Properties predicted by machine learning for materials that may not exist.

compound; space group; functional; surface energy [J/m2]
(-144)-oriented Ag2Hg3Ga2Te2Cl6 surface; P-1, No. 2; ML-r2SCAN; 0.13